| crystal | method | remark | formation energy [eV/atom] |
|---|---|---|---|
| amorphous Si52Nb48 oxide | ML-r2SCAN+rVV10 | a learned potential made the glass | -2.9 |
| Ge$_{33}$P$_{6}$Te$_{61}$ glass | ML-r2SCAN+rVV10 | a learned potential made the glass | 0.1 |
| 80.7SiO$_{2}$–10.5Ga$_{2}$O$_{3}$–8.8WO$_{3}$ glass (mol%) | ML-r2SCAN+rVV10 | a learned potential made the glass | -2.7 |
| 62.1HfO$_{2}$–27.6Al$_{2}$O$_{3}$–10.3Bi$_{2}$O$_{3}$ glass (mol%) | ML-r2SCAN+rVV10 | a learned potential made the glass | -3.2 |
| amorphous P42Te45Se13 | ML-r2SCAN+rVV10 | a learned potential made the glass | 0.1 |
| Na$_{0.84}$Al$_{0.16}$O$_{0.33}$N$_{0.22}$ glass | ML-r2SCAN+rVV10 | a learned potential made the glass | -1.4 |
| amorphous Hf71Ca11Si10La8 oxide | ML-r2SCAN+rVV10 | a learned potential made the glass | -3.6 |
| Sb$_{23}$Ge$_{14}$Te$_{55}$Se$_{8}$ glass | ML-r2SCAN+rVV10 | a learned potential made the glass | 0.0 |